Surrogate-model predictions

* AlN, Fe substituting for Al next to Fe substituting for Al (Fe(Al)–Fe(Al)): estimated HSE complex binding energy (p-type limit, EF = Ev, energy released on pairing) -0.29 eV
* ZrSiO4 [I41/amd], Cd on Si's site next to La on Zr's site: ML-estimated HSE complex binding energy (Cd(Si)[-1] + La(Zr)[-1] ⇌ (Cd(Si)-La(Zr))[-2], energy released on pairing) -0.11 eV
* C-type Sc2O3, Cu substituting for Sc next to I substituting for O (Cu(Sc)–I(O)): ML-predicted HSE complex binding energy (Cu(Sc)[+1] + I(O)[+3] ⇌ (Cu(Sc)-I(O))[+4], energy released on pairing) 1.58 eV
* m-ZrO2, In substituting for Zr next to interstitial C (In(Zr)–C(i)): estimated HSE complex binding energy (Fermi level at the host's own trapped hole's level, energy released on pairing) 0.75 eV